Machine-learned estimates follow: all values approximate what the named method would give, and none is a calculation or measurement. Some random noise has been added.

System: the TiN(001)/ε-TaN-type TaN(10-11) junction incorporating an amount of H equivalent to 0.33 ML (remark: not checked against measurements); functional: ML-predicted r2SCAN; relaxed film-substrate work of separation: about 0.89 J/m2.
ML-predicted r2SCAN predicts the work of separation (relaxed separated slabs minus the joined interface, per unit area, with the impurity on its preferred side) for the interface between Ru(0001) and YVO4(100) (zircon structure) containing 5.6 atoms of N per square nanometre (remark: not checked against measurements) to be 0.3 J/m².
The ML-predicted r2SCAN+rVV10 data give the relaxed separation work (lower of the values for leaving the impurity on the film or on the substrate) for the interface between NiAl(110) and C49-type HfSi2(101) containing F at an areal density of 6.7 nm^-2 (remark: this method has passed no lab check, and failed one on pairs that react) as about 1.41 J/m2.
The relaxed film-substrate work of separation obtained with ML-predicted r2SCAN+rVV10 for TiN(001) deposited over N impurities at 3.7e14 cm⁻² on V2C(110) (ζ-Fe2N structure) (remark: this method has passed no lab check, and failed one on pairs that react) is 2.0 J/m2.
Property: work of separation (relaxed separated slabs minus the joined interface, per unit area, with the impurity on its preferred side); system: Al(111) deposited over 4.2 atoms of B per square nanometre on Ti-ended Ti5Si3(0001) (Mn5Si3 structure) (remark: not checked against measurements); ML-predicted r2SCAN value: 2.6 J/m2.
Checked the ML-predicted r2SCAN+rVV10 work of separation for the Cu3Au(111)/AlF3(10-10) (rhombohedral trifluoride structure) junction incorporating a sheet density of 7.5e14 Cl atoms per cm² (remark: this method failed a lab check: a work of adhesion's change between two substrates) and got 0.42 J/m².
Going by ML-predicted r2SCAN+rVV10, the relaxed separation energy per unit area for the Ni(111)/Pt-ended PtCoO2(0001) (delafossite structure) interface after the addition of Mg at a coverage of 0.11 ML (remark: this method has passed no lab check, and failed one on pairs that react) should be about 4.29 J/m2.
This section concerns a film of Al3Sc(111) on 4H-type SiC(11-20) with a sheet density of 9.3e14 N atoms per cm² at the interface (remark: not checked against measurements), whose separation energy per unit area (after relaxation, impurity kept on the side that minimizes the energy) in ML-predicted r2SCAN is 1.9 J/m2.
Applied to Mg(0001) deposited over 2.7e14 atoms/cm² of F on rock salt-type NbC(001) (remark: not checked against measurements), ML-predicted r2SCAN gives the relaxed interfacial work of separation as about 1.15 J/m².
